Surrogate-model predictions

Ir(001) on ZrSi2(001) (C49 structure)
functional: ML-r²SCAN+rVV10
remark: this method has passed no lab check, and failed one on pairs that react
reversible work per unit area to separate the interface into two free surfaces: 4.87 J m-2

Al(001) coating on PbF2(111)
functional: ML-r²SCAN+rVV10
remark: this method failed a lab check: a work of adhesion's change between two substrates
reversible work per unit area to separate the interface into two free surfaces: 0.95 J m-2

Fm-3m ThSe(100)/Fm-3m Ni(110)
functional: ML-r²SCAN+rVV10
work per unit area to separate the interface into two free surfaces: 3.03 J m-2

AgMg(110) coating on KBr(001)
functional: ML-r²SCAN+rVV10
remark: this method failed a lab check: a work of adhesion's change between two substrates
reversible work per unit area to separate the interface into two free surfaces: 0.35 J m-2

Ce(111) coating on IrO2(110)
functional: ML-r²SCAN+rVV10
remark: this method has passed no lab check, and failed one on pairs that react
reversible work per unit area to separate the interface into two free surfaces: 5.27 J m-2

R-3m Y2C(0001)/P-3m1 PtTe2(0001)
functional: ML-r²SCAN+rVV10
work per unit area to separate the interface into two free surfaces: 1.98 J m-2

R-3m CuInO2(01-12) on C2/m NiPS3(001)
functional: ML-r²SCAN+rVV10
work per unit area to separate the interface into two free surfaces: 0.48 J m-2

F-43m InP(111)B/P-421m BaS3(100)
functional: ML-r²SCAN+rVV10
work per unit area to separate the interface into two free surfaces: 1.33 J m-2

P21/c Pd7Se2(001) on P42/n Hf3Ge(100)
functional: ML-r²SCAN+rVV10
work per unit area to separate the interface into two free surfaces: 4.29 J m-2

Fd-3m ZrMo2(111)/Pm-3m YAg(111)
functional: ML-r²SCAN+rVV10
work per unit area to separate the interface into two free surfaces: 3.9 J m-2

Fm-3m YH2(111)/P21/c ZrO2(110)
functional: ML-r²SCAN+rVV10
remark: this method failed a lab check: work of separation
work per unit area to separate the interface into two free surfaces: 1.13 J m-2

I41/amd WB(112)/P4/nmm TaMoN(001)
functional: ML-r²SCAN+rVV10
work per unit area to separate the interface into two free surfaces: 2.52 J m-2

P-6m2 WC(10-11)/P63/mmc LaSeF(10-12)
functional: ML-r²SCAN+rVV10
remark: this method failed a lab check: work of separation
work per unit area to separate the interface into two free surfaces: 2.09 J m-2

Pt(111) on TiAl-ended Ti3AlN(001) (antiperovskite structure)
functional: ML-r²SCAN+rVV10
remark: this method has passed no lab check, and failed one on pairs that react
reversible work per unit area to separate the interface into two free surfaces: 4.99 J m-2

Pm-3m KTaO3(110)/Cmcm AgCuS(010)
functional: ML-r²SCAN+rVV10
work per unit area to separate the interface into two free surfaces: 0.71 J m-2

P42/mnm Ti2N(110)/F-43m AlP(110)
functional: ML-r²SCAN+rVV10
remark: this method failed a lab check: work of separation
work per unit area to separate the interface into two free surfaces: 2.98 J m-2

Pm-3m YPd3(111)/Pnnm OsP2(010)
functional: ML-r²SCAN+rVV10
remark: this method failed a lab check: work of separation
work per unit area to separate the interface into two free surfaces: 3.17 J m-2

I4/mmm TaNi2(110)/R-3 CaPdF6(01-12)
functional: ML-r²SCAN+rVV10
remark: this method failed a lab check: work of separation
work per unit area to separate the interface into two free surfaces: 3.65 J m-2

I4/mmm MoSi2(001)/F-43m ZnS(100)
functional: ML-r²SCAN+rVV10
remark: this method failed a lab check: work of separation
work per unit area to separate the interface into two free surfaces: 1.04 J m-2

Mo(110) coating on TaSi2(11−21)
functional: ML-r²SCAN+rVV10
remark: this method has passed no lab check, and failed one on pairs that react
reversible work per unit area to separate the interface into two free surfaces: 4.42 J m-2

I41/amd YSi2(001)/P63/mmc Lu(0001)
functional: ML-r²SCAN+rVV10
work per unit area to separate the interface into two free surfaces: 3.03 J m-2

Cmc21 Si2N2O(110)/P2/c ScNbO4(110)
functional: ML-r²SCAN+rVV10
work per unit area to separate the interface into two free surfaces: 2.08 J m-2

Pm-3m Ca3PN(110)/Pm-3m LaAlO3(110)
functional: ML-r²SCAN+rVV10
work per unit area to separate the interface into two free surfaces: 0.94 J m-2

Pm-3m TmIn3(100)/P-3m1 Ag2F(10-10)
functional: ML-r²SCAN+rVV10
work per unit area to separate the interface into two free surfaces: 2.65 J m-2